Predictions of a model fitted to DFT for materials that may not exist (not simulated directly):

[ML-r²SCAN] ZnH2Se2O8 (P21/c), at 300 K: frequency ω at which the normalized cumulative κL reaches 90% = 173 cm-1
[ML-r²SCAN with HSE06's shift] amorphous Mo62N38 oxide (remark: a learned potential made the glass; this method failed a lab check): refractive index at a wavelength of 633 nm = 1.941
[ML-r²SCAN] Co1 Ir2 Os1 Pd3 Rh1 Ti2 (P4mm, tetragonal): crystallographic density Dx = 13.5 g/cm^3
[ML-GGA-PBEsol] Gd6 Zn23 (Fm3̄m, cubic): energetic preference for ferromagnetism over the lowest-lying alternative ordering = -5 meV per magnetic atom
[ML-r²SCAN+U+rVV10] Ni3(PO4)2 (Cmce): largest atomic magnetic moment = 1.72 μ_B
[ML-r²SCAN] Cu1 In2 Mg8 (Immm, orthorhombic): Q_LSP (−ε′/ε″) at 633 nm = 0.84
[ML-r²SCAN] Pt1 Th2 (I4/mcm, tetragonal): C33 = 151 GPa
[ML-r²SCAN] Cu4 Ga1 Ho2 In1 Mg2 (P4/mbm, tetragonal): solar absorptance at zero transmittance = 34.8 %
[ML-r²SCAN] Nb4 O13 W1 (P1, triclinic): maximum g33 over all directions = 39 mV m/N
[ML-r²SCAN shifted to the HSE06 gap] Ag2 O3 Zr1 (Cmce, orthorhombic): optical absorption coefficient for vertical transitions at a wavelength of 589 nm = 0.0 per μm
[ML-r²SCAN shifted to the HSE06 gap] sodium gadolinium tungstate (C2/c, monoclinic): reciprocal dispersive power = 32.0
[ML-r²SCAN] Ge7 In6 O25 Zn2 (C2/c, monoclinic): maximum phonon wavenumber = 900 cm-1